Estimates for ideal, clean interfaces

{"formula": "Th (100) [Fm-3m] grown on NbAu₂ (11-20) [P6/mmm]", "xc": "estimated r²SCAN+rVV10", "ideal work of separation [J m-2]": 3.2}
{"formula": "Fm-3m SrO(100) on Fm-3m ZrO2(110)", "xc": "estimated r²SCAN+rVV10", "ideal work of separation [J m-2]": 1}
{"formula": "Bi (0001) [R-3m] grown on TiRu (110) [Pm-3m]", "xc": "estimated r²SCAN+rVV10", "ideal work of separation [J m-2]": 1.8}
{"formula": "P-3m1 Sc2C(0001) on R-3m PtCoO2(0001)", "xc": "estimated r²SCAN+rVV10", "ideal work of separation [J m-2]": 6.5}
{"formula": "P63/mmc MnSb(10-11) on I41/amd Sn(110)", "xc": "estimated r²SCAN+rVV10", "ideal work of separation [J m-2]": 1.5}
{"formula": "Cs₂S₃ (110) [Cmc2₁] grown on CdF₂ (111) [Fm-3m]", "xc": "estimated r²SCAN+rVV10", "ideal work of separation [J m-2]": 0.4}
{"formula": "Ca (111) bonded to MoB₂ (10−14)", "xc": "estimated r²SCAN+rVV10", "remark": "this method has passed no lab check, and failed one on pairs that react", "ideal work of separation [J m-2]": 2.5}
{"formula": "LaZn₅ (0001) [P6/mmm] grown on Si (100) [Fd-3m]", "xc": "estimated r²SCAN+rVV10", "remark": "this method failed a lab check: work of separation", "ideal work of separation [J m-2]": 2.3}